La3Rh2Ga4 (C2/m) | ML-r2SCAN | imaginary part of the interband dielectric function at 3 eV 12